Machine-learning estimates for real and hypothetical materials.

crystal  space group  case  functional  remark  result
Ba3Sr2CaIn4O12  P-1, #2  -  ML-DFT-r2SCAN  -  electronic part of the relative permittivity (ε_el) 3.99
PbZnF6  R-3  -  ML-r2SCAN+U and HSE06  -  electronic part of the relative permittivity (ε_el) 2.46
Cs2Se2  P-62m, #189  substitutional chlorine impurity at the selenium site (Cl_Se)  ML-DFT-HSE06  further charges may be stable  charge-state transition level (0/+) referenced to the VBM 0.56 eV
Co2Si on a Si(111) substrate, with segregated Ga  -  -  ML-r2SCAN with HSE06 band edges  this method failed a lab check  electron Schottky barrier 0.57 eV
Ba2NdRuO6  C2/m, #12  -  ML-DFT-r2SCAN  -  electronic part of the relative permittivity (ε_el) 5.66
Ba3Hf2ZrN6  P2_1/m, #11  -  ML-DFT-r2SCAN  -  static dielectric constant κ 41.1
MnPd2F8  C2/c, #15  -  ML-r2SCAN+U  -  estimated electronic band gap 0.61 eV
P-3m1 Ho2O2Se(0001) on Fm-3m ZrN(100)  -  -  ML-r2SCAN+rVV10  this method failed a lab check  work of separation 1.55 J/m2
CaBaO2  P4/mmm, #123  -  ML-r2SCAN0  -  static dielectric constant κ 41.1
interface of AlAs with Al0.375Ga0.625As0.5P0.5 grown on InP(001)  -  -  ML-HSE06 with spin–orbit coupling  this method failed a lab check  valence band step from Al0.375Ga0.625As0.5P0.5 to AlAs -0.26 eV
hexagonal WSe2(0001)/trigonal GaPO4(0001) heterointerface  -  -  ML-r2SCAN+rVV10 with HSE06 band edges  -  valence band step from GaPO4 to WSe2 3.16 eV
Ca3Mn2ZrO9  P-3m1, #164  -  ML-r2SCAN+U  -  estimated electronic band gap 2.08 eV
P4/mmm TaRu(101) on Fd-3m La2Hf2O7(110)  -  -  ML-r2SCAN+rVV10 with HSE06 band edges  this method failed a lab check  electron Schottky barrier 1.85 eV
Cs3Y2BiTe6  C2/m  -  ML-G0W0 with spin-orbit coupling  -  estimated electronic band gap 2.56 eV
CoRu3  P-6m2, #187  neutral vacancy on the cobalt sublattice (V_Co), Co-rich growth conditions  ML-DFT-r2SCAN  -  formation energy E_f 1.85 eV
C2/c Pd5B2(100) on P42/nmc ZrO2(100)  -  -  ML-r2SCAN+rVV10 with HSE06 band edges  this method failed a lab check  electron Schottky barrier 2.11 eV
Sr3MoO6  P21/c  Nb on Mo's site, in the growth that favours it most  ML-r2SCAN with HSE06 band edges  further charges may be stable  formation energy ΔE_f with the Fermi level at the center of the bandgap 0.97 eV
CsHoSnS3  Cmcm, #63  -  ML-r2SCAN+rVV10  -  hole effective mass m_h* 0.67 m0
AgZn2InS4  I-42m  -  ML-r2SCAN+rVV10  -  direction-averaged phonon thermal conductivity of the isotopically pure crystal at 300 K from the Boltzmann transport equation with r2SCAN 3.7 W m-1 K-1
FeCr2Se4 (001)  C2/m, #12  -  ML-rev-vdW-DF2  -  work function φ 5.14 eV
FrKTa2Te2O12 (0001)  P312, #149  -  ML-DFT-r2SCAN  -  ionization potential 5.60 eV
La2YTe3  Immm  -  ML-r2SCAN+rVV10  -  heat of formation -1.73 eV per atom
Y2ScInC  P4/mmm  (101) surface  ML-DFT-PBEsol  -  work function φ 2.82 eV
TiNi on a BAs(110) substrate  -  -  ML-r2SCAN with HSE06 band edges  this method failed a lab check  electron Schottky barrier 1.30 eV